Approximate values from a learned model for known or invented materials (not first-principles results).

Crystal  Space group  Theory  Effective electron mass in the c direction [mₑ]
BaMg7ZnCd7O16  R3m  ML-r2SCAN+rVV10  0.30
CoWBO6  P4/nnc  ML-r2SCAN+U  2.30
La2Te3 (lanthanum telluride)  R-3c  ML-r2SCAN+rVV10  1.46
GaPaBr6  Pm  ML-r2SCAN+rVV10  26.3
MnIn2GaO6 (manganese indium gallium oxide)  P1  ML-r2SCAN+U  2.76
InSCl  P3m1  ML-r2SCAN+rVV10  0.52
K2UMoO6 (potassium uranium molybdenum oxide)  C2  ML-r2SCAN+U  3.0
Sr5Ti2Sc2O12 (strontium titanium scandium oxide)  C2  ML-r2SCAN+U  1.24
BaNiF4 (barium nickel fluoride)  Cmc2_1  ML-r2SCAN+U  15.8
Na3CaCr6C3O26  P2_1  ML-r²SCAN  19.9
Fr6Te2O  Immm  ML-r2SCAN+rVV10  0.29
SrTm2Se4 (strontium thulium selenide)  Pnma  ML-r2SCAN+rVV10  0.65